Estimated by a model fitted to DFT

Within ML-r2SCAN+rVV10, I4/mmm TaNi2(001) on Ia-3 In2O3(100) (remark: this method failed a lab check: work of separation) is found to have a work of separation of 2.73 J/m².
Within ML-r2SCAN+rVV10, BaMoO₃(100) (Pm3̄m) grown on TaIr₃(100) (Pm3̄m) is found to have a work of separation of 3.79 J/m².
Within ML-r2SCAN+rVV10, BaZrO₃(110) (Pm3̄m) grown on NdOCl(001) (P4/nmm) is found to have a work of separation of 0.87 J/m².
Ga₂O₃(101̄1) (R3̄c) grown on BeO(101̄0) (P6₃mc) was studied in ML-r2SCAN+rVV10, where its work of separation equals 2.5 J/m².